Estimated by a model fitted to DFT

cubic VH2 (110)/orthorhombic ScAlO3 (100) stack by estimated r2SCAN+rVV10 (remark: this method failed a lab check: work of separation) → interface separation energy 2 J m-2
R-3m As(0001) on Fm-3m KBr(110) by estimated r2SCAN+rVV10 (remark: this method failed a lab check: work of separation) → interface separation energy 0.2 J m-2
hexagonal Pt2B (0001)/Mn5Si3-type Y5Si3 (0001) stack by estimated r2SCAN+rVV10 → interface separation energy 3 J m-2
Pbcn Mo2C(010) on I4/mcm Ir3Si(101) by estimated r2SCAN+rVV10 → interface separation energy 5 J m-2
tetragonal Nb3B2 (100)/trigonal SiTe2 (0001) stack by estimated r2SCAN+rVV10 → interface separation energy 2.6 J m-2
fcc Au (110)/hexagonal TiB2 (0001) stack by estimated r2SCAN+rVV10 → interface separation energy 4.4 J m-2
tetragonal Nb3Si (100)/C15 YRh2 (100) stack by estimated r2SCAN+rVV10 → interface separation energy 4.4 J m-2
P42/nmc Nb4O5(100) on Pna21 MgSiN2(100) by estimated r2SCAN+rVV10 (remark: this method failed a lab check: work of separation) → interface separation energy 3 J m-2